# Estimates from a network trained on simulations for known or invented materials

a-Ge24Se42Te34
functional: ML-r²SCAN+D3
remark: a learned potential made the glass
form. energy: -0.06 eV per atom

a-Al0.67Mg0.2Si0.13O1.465
functional: ML-r2SCAN
remark: a learned potential made the glass
form. energy: -3.05 eV per atom